ML estimates for known or invented materials (not calculations).

With an ML model of a dielectric-dependent hybrid + SOC, we obtain for the Bi₀.₅Y₀.₅ScO₃/YLuO₃ heterojunction grown on CaZrO₃(001) (remark: this method failed a lab check) a barrier height for holes going from Y₀.₅Bi₀.₅ScO₃ to YLuO₃ of 0.39 eV.

Calculations on Pnnm RuP2(101) on Fm-3m MgSe(100) with ML-r²SCAN+rVV10 with HSE06 band edges yield a barrier height for holes going from RuP₂ to MgSe of 1.07 eV.

Calculations on the Ge₂O₇Sc₂(001) surface (space group #96) with ML-r²SCAN+rVV10 yield a γ_surf of 1.39 J/m².

With ML-HSE06 with spin-orbit coupling where it matters, averaged at 300 K, over all directions, we obtain for Ag₄AlGa₃O₃SeTe₄ (space group #2) a HSE06 mean hole effective mass mh* of 0.50 m0.

With ML-HSE06, we obtain for Ba8P5Br (space group I-4) an ε_inf of 7.12.

Calculations on BaCdOSe (space group Cmcm) with ML-r²SCAN yield an E_form of -1.85 eV per atom.

Calculations on the ZrN(100)/monolayer SnSe junction with ML-r²SCAN+rVV10 yield an ideal work of separation (unrelaxed) of 1.34 J/m².

Calculations on Ba₅Co₃La₅O₂₀Sc₂ (space group #11) with ML-r²SCAN+U (remark: without LO-TO splitting) yield a highest phonon wavenumber at q = 0 (without LO–TO splitting) of 711 cm^-1.

Calculations on the Au–Hf exchange defect in Au₄Hf (space group #62) (charge: 0) with ML-r²SCAN yield an energy required to interchange two atoms on nearby lattice sites of 1.45 eV.

With ML-DD-RSH-CAM, we obtain for Y_Ca in CaGa₂S₄ (space group #70) (remark: further charges may be stable) a (+/0) defect level above the top of the valence band of 3.80 eV.

With ML-PBEsol, we obtain for Hf₄InN₈Si₂ (space group #215) a shear modulus μ of 98 GPa.

With ML-r²SCAN+rVV10, we obtain for AlSb(110) on top of hexagonal GaN(10-10) (remark: this method failed a lab check) a work of separation (WoS) of 1.41 J/m².

With ML-HSE06, we obtain for the Ca₄MgS₅(010) surface (space group #71) (from the bulk band edges) a VBM depth below vacuum of 5.41 eV.

With ML-PBEsol, we obtain for Fe8Ga2Si (space group C2/m) a shear modulus μ of 86 GPa.

Calculations on amorphous Si₀.₅₉Na₀.₃Ba₀.₁₁O₁.₄₄ with ML-r²SCAN+rVV10 (remark: a learned potential made the glass) yield a mass density (ρ) of 2.82 g/cc.

Calculations on the ScB₂–InGaAs₂(001) interface with ML-r²SCAN with HSE06 band edges (remark: this method failed a lab check) yield an n-type barrier height of -0.17 eV.

With ML-r²SCAN, we obtain for Al₄Fe₃Hg (space group #123) a B0 of 106 GPa.

Calculations on the MoB–AlGaN₂(0001) interface with ML-r²SCAN yield an interface energy E_int of 2.19 J/m².

Calculations on the (112) surface of NiIr6Ga5 (space group Immm) with ML-r²SCAN yield a WF of 4.98 eV.

With ML-r²SCAN with HSE06 band edges, we obtain for the TiC–c-BN(001) interface (remark: this method failed a lab check) an n-type barrier height of 2.46 eV.

With an ML model of a dielectric-dependent hybrid + SOC, we obtain for the Ag₀.₅K₀.₅NbO₃/Sr₀.₅Ba₀.₅TiO₃ heterojunction grown on PbZr₀.₅Hf₀.₅O₃(001) (remark: this method failed a lab check) a barrier height for electrons going from K₀.₅Ag₀.₅NbO₃ to Ba₀.₅Sr₀.₅TiO₃ of 0.31 eV.

With ML-r²SCAN+U, we obtain for Ac₂MnO₆Zn (space group #225) an electron effective mass m* of 0.79 m0.

With ML-r²SCAN+D4, we obtain for InS2 (space group P-1) a B0 of 26.9 GPa.

With ML-HSE06 + SOC, we obtain for the ZnSe₀.₉₃₇₅S₀.₀₆₂₅/Ga₀.₈₁₂₅In₀.₁₈₇₅P heterojunction grown on GaAs₀.₂₅P₀.₇₅(110) (remark: this method failed a lab check) a barrier height for holes going from ZnS₀.₀₆₂₅Se₀.₉₃₇₅ to In₀.₁₈₇₅Ga₀.₈₁₂₅P of -0.36 eV.